Provenance: each value below was estimated by a machine-learned model emulating the named method, and none was calculated or measured. Some random noise has been added.

The entry for the B_i defect added to a dopant-vacancy complex of composition In4V in silicon records the ML-HSE06 trap binding energy (last interstitial only, all species neutral, positive if trapped) as about 1.42 eV.
Our ML-HSE06 estimate of the neutral-pair binding energy (positive when the pair is more stable than its separate neutral parts) for the nearest-neighbour pair of one Na atom in an interstitial position and the O-on-C substitution in SiC (F-43m) is 2.6 eV.
System: Os(0001) on ZrO2(101) (tetragonal zirconia structure) with P at a coverage of 0.86 ML trapped beneath the film (remark: not checked against measurements); functional: ML-r2SCAN; interfacial work of separation: 0.3 J/m².
Estimated pair stabilization energy (energy saved by combining two neutral defects into a neutral complex) for an interstitial Ti atom next to a single Ta interstitial in Ge (Fd-3m) (ML-HSE06): about 1.17 eV.
The predicted pair binding energy (neutral charge states, negative if unbound) for cuprite Cu2O with the Br_O substitutional defect sitting right next to the Cu monovacancy, using ML-HSE06, is 2.7 eV.
If ML-HSE06 is used for the nearest-neighbour configuration of Te on the O sublattice and the S interstitial in bixbyite Sc2O3 (remark: all defects neutral), the resulting pairwise binding energy is 1.31 eV.
Method: ML-HSE06; property: pair binding energy (energy of the isolated neutral defects minus that of the neutral pair); structure: Ta occupying one Te site with Sc on the Te sublattice as its nearest neighbour in monolayer MoTe2; value: 1.0 eV.
This section concerns Bi on the Si sublattice at the interface that Si(110) forms with YIn3 (remark: an idealized interface), whose dopant segregation energy in ML-r2SCAN is about -1.7 eV.
Estimated pair binding strength (energy by which the neutral pair lies below its separate neutral constituents) for Cu at an interstitial site trapped at the V_Zn defect in ZnS (ML-HSE06): about 5.3 eV.
Using ML-r2SCAN, we find that the best-site segregation energy (interface minus semiconductor interior) for Te occupying one Ge site at the Ge(001) face beneath a layer of Ga (α-gallium) (remark: an idealized interface) is -2.04 eV.
For the defect in silicon made by adding an interstitial Fe atom to a vacant site bordered by three Mg in substitutional positions, the trapping energy (energy released when the neutral cluster binds one more neutral interstitial) at the ML-HSE06 level of theory is 2.61 eV.
As for a complex of the B_W substitutional defect and one Cr atom in place of a host W atom at nearest-neighbour separation in bulk 2H-WS2 (remark: all defects neutral), the defect-defect binding energy with ML-HSE06 comes out at about 0.9 eV.
For reference, the ML-HSE06 neutral-state binding energy for the 1NN complex of a single W interstitial with the Na-on-In substitution in zinc-blende InP is 2.7 eV.
